Surrogate-model predictions for real and hypothetical materials

TaNiAsS4 (space group Imma) was studied in ML-HSE, where its estimated band gap equals 0.00 eV. Ag₂LiPTeO₃ (space group #31) was studied in ML-r²SCAN, where its high-frequency dielectric constant ε∞ (r2SCAN) equals 4.82.